# Estimates from a network trained on simulations (not calculations)

Sr5P10Br4N6O55 [Fdd2] was studied in ML-r²SCAN, where its effective longitudinal optical phonon frequency equals 46.1 meV.

Within ML-r²SCAN, MgZnGe2As4 [I-4] is found to have an effective longitudinal optical phonon frequency of 33.1 meV.

Within ML-r²SCAN, Be₂Ge₂SbP₃ [C2] is found to have an effective longitudinal optical phonon frequency of 48.4 meV.

Within ML-r²SCAN, CaCl₂ [Pnma] is found to have an effective longitudinal optical phonon frequency of 33.4 meV.